Surrogate-model predictions

Calculations on Bi on Si's site next to interstitial Mn in diamond cubic Si (space group Fd-3m) with ML-HSE06 yield a pairing energy (energy released on pairing) for Bi_Si[0] + Mn_i[0] -> (Bi_Si-Mn_i)[0] of 0.44 eV.